These calculated values have been blurred a little, so none is exact.

Entry for gallium-site lithium neighboring gallium-site calcium (Li_Ga–Ca_Ga) in monoclinic gallium(III) oxide: approximate PBE0 triple acceptor level (3-/2-) above Ev = 3.2 eV.
What does approximate HSE give for the transition level (5-/4-) above Ev of hafnium-site tungsten neighboring hafnium-site lanthanum (W_Hf–La_Hf) in HZO (HfZrO4) (Pc, no. 7, ordered alloy structure) (remark: some electrons of La_Hf–W_Hf(-4) may be the host's own; some electrons of La_Hf–W_Hf(-5) may be the host's own; La_Hf–W_Hf(-5) may not be converged)? 4.82 eV.
The approximate r²SCAN value of the transition level (-/+) above Ev for C on O's site next to interstitial Li in beta-Ga2O3 (C2/m) is about 2.1 eV.
For a system consisting of a missing gallium atom neighboring gallium-site zinc (V_Ga–Zn_Ga) in gallium nitride (GaN) (remark: Zn_Ga–v_Ga(-4) may not be converged; Zn_Ga–v_Ga can rearrange into a lower defect), the approximate r²SCAN transition level (4-/3-) above Ev is 2.13 eV.
[approximate r²SCAN] The acceptor level (-/0) above Ev for a missing silicon atom neighboring carbon-site fluorine (V_Si–F_C) in 4H-silicon carbide is 2.0 eV.
Method: approximate HSE; property: donor level (0/+) above Ev; structure: germanium-site boron (B_Ge) in alpha-quartz germania (remark: the host may rearrange around B_Ge(+1)); value: 0.56 eV.
Going by approximate HSE, the triple acceptor level (3-/2-) above Ev for a vacancy of N next to interstitial H in wurtzite AlN (P63mc) (remark: at or just beyond a band edge in HSE06) should be about 5.92 eV.
For the transition level (2-/0) above Ev of silicon-site aluminum neighboring silicon-site aluminum (Al_Si–Al_Si) in zirconium silicate (ZrSiO4) (I41/amd, no. 141), approximate r²SCAN yields about 0.50 eV.
The acceptor level (-/0) above Ev for phosphorus-site oxygen (O_P) in indium phosphide (InP) (remark: at or just beyond a band edge in HSE06), according to approximate r²SCAN, is about 0.78 eV.
We report the approximate HSE double donor level (+/2+) above Ev for Al on Ga's site next to interstitial O in InGaZnO4 (P2/m, an ordered alloy) as 0.17 eV.
Within the approximate r²SCAN approximation, the transition level (2-/0) above Ev for P on Si's site next to interstitial H in HfSiO4 (I41/amd) takes the value 4.94 eV.
Modelling a missing nitrogen atom neighboring aluminum-site beryllium (V_N–Be_Al) in aluminum nitride (AlN) with approximate PBE0, one finds that the donor level (0/+) above Ev is about 1.88 eV.
We consider Sb on Sn's site next to Zn on Sn's site in rutile SnO2 (P42/mnm), for which the approximate PBE0 donor level (0/+) above Ev is about 0.9 eV.
The short answer is that the approximate r²SCAN transition level (3+/5+) above Ev for hydrogen at an interstitial site neighboring oxygen-site carbon (H_i–C_O) in m-hafnia (remark: C_O–H_i(+5) may not be converged) is about 1.26 eV.
Evaluating the transition level (2-/0) above Ev for titanium-site scandium neighboring titanium-site scandium (Sc_Ti–Sc_Ti) in antiferrodistortive STO (remark: sensitive to the host's soft mode; the perfect host can distort, which the reference lacks) with approximate r²SCAN gives 0.21 eV.
When hydrogen at an interstitial site neighboring hafnium-site silicon (H_i–Si_Hf) in monoclinic hafnia is treated with approximate r²SCAN, the transition level (-/+) above Ev is 3.10 eV.
This section concerns zirconium-site titanium neighboring zirconium-site calcium (Ti_Zr–Ca_Zr) in monoclinic zirconium dioxide (P21/c, no. 14), whose triple acceptor level (3-/2-) above Ev in approximate HSE is about 4.1 eV.
According to approximate HSE, the double donor level (+/2+) above Ev for carbon-site fluorine neighboring silicon-site arsenic (F_C–As_Si) in 4H-silicon carbide equals 1.99 eV.
